Rough figures, taken from calculations and perturbed at random

monoclinic HfO2 in P21/c, nearest-neighbor pair of Lu in place of one Hf atom and substitutional Ca on the Hf sublattice
functional: approximate HSE06
remark: the host may rearrange around Ca_Hf–Lu_Hf(-1); the host may rearrange around Ca_Hf(0)
binding energy of the -1 complex: 0.42 eV